{"compound": "Al₁₃Fe₄Ir₂PtSn", "space_group": "I4/mmm", "method": "ML-r2SCAN", "average imaginary part of the interband relative permittivity (800–2500 nm)": 32.8}
{"compound": "Mg₃Mn₆Nb₃Ni₁₉Si₁₂", "space_group": "R3̄m", "method": "ML-r2SCAN", "average imaginary part of the interband relative permittivity (800–2500 nm)": 37.1}
{"compound": "La16In8Fe7Pd", "space_group": "R-3", "method": "ML-r2SCAN", "average imaginary part of the interband relative permittivity (800–2500 nm)": 39.6}
{"compound": "MnPt₃Rh", "space_group": "Pm3̄m", "method": "ML-r2SCAN", "average imaginary part of the interband relative permittivity (800–2500 nm)": 67.1}
{"compound": "Al₈MgNi₆", "space_group": "R3̄", "method": "ML-r2SCAN", "average imaginary part of the interband relative permittivity (800–2500 nm)": 19.6}
{"compound": "HfRh₂Zr₂", "space_group": "P4/mbm", "method": "ML-r2SCAN", "average imaginary part of the interband relative permittivity (800–2500 nm)": 46.1}
{"compound": "Pd₂Zn₃Zr", "space_group": "P4mm", "method": "ML-r2SCAN", "average imaginary part of the interband relative permittivity (800–2500 nm)": 42.2}
{"compound": "RuV₃Y", "space_group": "C2/m", "method": "ML-r2SCAN", "average imaginary part of the interband relative permittivity (800–2500 nm)": 45.3}
{"compound": "AlCdRh₂", "space_group": "P4/mmm", "method": "ML-r2SCAN", "average imaginary part of the interband relative permittivity (800–2500 nm)": 18.9}
{"compound": "BaHf8Zr7Ge8", "space_group": "Fmmm", "method": "ML-r2SCAN", "average imaginary part of the interband relative permittivity (800–2500 nm)": 29.7}
{"compound": "Ag₄In₄SiSn₇", "space_group": "P3̄m1", "method": "ML-r2SCAN", "average imaginary part of the interband relative permittivity (800–2500 nm)": 75.6}
{"compound": "Ba2PdAu3P4", "space_group": "P-4m2", "method": "ML-r2SCAN", "average imaginary part of the interband relative permittivity (800–2500 nm)": 23.6}
{"compound": "Au₃Bi₅Cs₂", "space_group": "Ibam", "method": "ML-r2SCAN", "average imaginary part of the interband relative permittivity (800–2500 nm)": 29.8}
{"compound": "CaYRh4In2", "space_group": "P-6m2", "method": "ML-r2SCAN", "average imaginary part of the interband relative permittivity (800–2500 nm)": 42.4}
{"compound": "HLa₂Rh₄Ti", "space_group": "R3̄m", "method": "ML-r2SCAN", "average imaginary part of the interband relative permittivity (800–2500 nm)": 32.4}
{"compound": "Zr9Ti2InGe4P8", "space_group": "P-3m1", "method": "ML-r2SCAN", "average imaginary part of the interband relative permittivity (800–2500 nm)": 30.0}